Estimated by a model fitted to DFT

compound	theory	remark	work of separation [J/m²]
C2/m TiO(001) on P6/mmm BaAg5(11-21)	estimated r²SCAN+rVV10	-	1.49
rhombohedral Pt3Te4 (0001)/cubic Mo3Ge (111)	estimated r²SCAN+rVV10	-	2.33
cubic NbC (100)/tetragonal CaMoO4 (001)	estimated r²SCAN+rVV10	this method failed a lab check: work of separation	0.8
body-centered cubic Mo (110)/cubic La (111)	estimated r²SCAN+rVV10	-	3.13
monoclinic TaS3 (10-1)/trigonal SiTe2 (0001)	estimated r²SCAN+rVV10	-	0.23
I4/mmm Pt2Si(100) on Fd-3m Fe3O4(100)	estimated r²SCAN+rVV10	-	1.91
tetragonal Ta2Ni (110)/monoclinic CuAl (10-1)	estimated r²SCAN+rVV10	-	4.76
monoclinic Ta2Se3 (10-1)/cubic Si (100)	estimated r²SCAN+rVV10	this method failed a lab check: work of separation	0.94
hexagonal Mg (0001)/high-temperature hexagonal BaAl2O4 (0001)	estimated r²SCAN+rVV10	this method failed a lab check: work of separation	1.12
B2 YbIn (110)/hexagonal YB2 (10-11)	estimated r²SCAN+rVV10	-	2.2
cubic GaAs (110)/orthorhombic LaLuO3 (100)	estimated r²SCAN+rVV10	-	1.45
Pbcn W2C(101) on P63/mmc Mg(10-11)	estimated r²SCAN+rVV10	-	2.99